ML-r2SCAN+rVV10 predicts that triclinic GeSiS(012) surface (space group P-1) has an ionization energy of 5.17 eV.
ML-r2SCAN+rVV10 predicts that WTeS (space group R3m) (at 300 K) has an isotopically pure lattice thermal conductivity of 44 W/(m K).
ML-r2SCAN+rVV10 predicts that melt-quenched amorphous silicon-tellurium-selenium (4 at.% Si, 44 at.% Te and 52 at.% Se) (remark: a learned potential made the glass) has a Young's modulus of 16.0 GPa.
ML-DFT-r2SCAN predicts that tetragonal NiFe2YAsO9 (space group P-4) has an estimated band gap of 0.54 eV.